formula & symmetry & system & method & remark & transition level below conduction band (+1/0) [eV] \\
\hline
Sn2SiSe4 & Pnma & Se on Si's site & ML-HSE06 & further charges may be stable & 1.4 \\
HgCdTe2 & Pmn21, #31 & Pm dopant on a Hg site & ML-HSE06 & further charges may be stable; 4f levels left out & 0.0 \\
laurionite-type lead hydroxyiodide & - & F dopant on an O site & ML-r²SCAN with HSE06 band edges & further charges may be stable & 1.0 \\
BeCl2 (beryllium chloride) & Ibam, #72 & S dopant on a Cl site & ML-HSE06 & further charges may be stable & 6.5 \\
BiInS3 & Pnma, #62 & Br dopant on a S site & ML-HSE06 & further charges may be stable & 0.0 \\
Cu3MgMn4O12 & Im-3 & interstitial Cu & ML-HSE06 & further charges may be stable & 0.1 \\
SrBe2N2 & I4/mcm, #140 & O dopant on a N site & ML-HSE06 & further charges may be stable & 0.0 \\
Ca2AgP & Fm-3m, #225 & missing P atom & ML-r²SCAN+rVV10 with HSE06 band edges & further charges may be stable & 0.0 \\
Si (silicon) & Cmcm, #63 & P substitutional & ML-HSE06 & further charges may be stable & 0.0 \\
InAlS3 & Cmc21, #36 & C dopant on an In site & ML-r²SCAN+rVV10 with HSE06 band edges & further charges may be stable & 1.5 \\
Ba3In2(AsO4)4 & P21/c, #14 & H at an interstitial site & ML-HSE06 & further charges may be stable & 0.9 \\
AgInS2 (silver indium sulfide) & Pna21, #33 & H at an interstitial site & ML-DD-RSH-CAM & further charges may be stable & 0.1 \\
InV3O9 & C2/c & interstitial O & ML-HSE06 & further charges may be stable & 2.3 \\
AgCd2GaSe4 & I-42m, #121 & Er dopant on a Cd site & ML-DD-RSH-CAM & further charges may be stable; 4f levels left out & 0.1 \\
SrCu2GeS4 & P3221, #154 & Cr dopant on a Cu site & ML-HSE06 & further charges may be stable & 1.4 \\
AgMg2InSe4 & Cm, #8 & Mn dopant on a Mg site & ML-DD-RSH-CAM & further charges may be stable & 1.3 \\